## NaGa5S8 (space group #81), S vacancy defect, in the growth regime where the defect forms most readily
ML-r²SCAN with HSE06 band edges results
remark: further charges may be stable
formation energy with Fermi level in mid gap: 1.16 eV

## ZnSe (space group P63mc), (21-30) surface
ML-r²SCAN+rVV10 results
surface energy: 0.53 J/m²

## cubic YAG(110) on cubic copper niobium sulfide (110)
ML-r²SCAN+rVV10 with HSE06 band edges results
valence offset (film less substrate): -2.02 eV

## O in W at 800 K
ML-r²SCAN results
free energy of segregation to grain boundaries: -3.13 eV

## orthorhombic ruthenium diboride (001) deposited on GdMg(110) (Pm-3m)
ML-r²SCAN+rVV10 results
remark: this method failed a lab check
work of separation: 3.54 J/m²

## Co2AuGaS4 (space group #121)
ML-DD-RSH-CAM with spin-orbit coupling results
estimated band gap: 2.07 eV

## amorphous La0.9Y0.1O1.5
ML-r²SCAN with HSE06's shift results
remark: a learned potential made the glass; this method failed a lab check
estimated Tauc gap: 4.89 eV

## CdSiAsP (space group #24), Ag substituting for Cd
ML-HSE06 results
remark: further charges may be stable
transition level above valence band (0/-1): 0.19 eV